Estimates for ideal, clean interfaces

Formula & Method & Remark & Work of separation [J/m²] \\
\hline
P4/nmm ZrS(001) on Pnma TiSi(110) & ML-predicted r²SCAN+rVV10 & - & 0.9 \\
Fm-3m Pd(110) on P-3m1 Ta2C(01-11) & ML-predicted r²SCAN+rVV10 & - & 4.4 \\
Mo$_3$B$_2$(110)/PbBrF(001) stack & ML-predicted r²SCAN+rVV10 & this method failed a lab check: work of separation & 0.9 \\
P4/mmm NbIr(100) on F-43m InP(110) & ML-predicted r²SCAN+rVV10 & this method failed a lab check: work of separation & 3.1 \\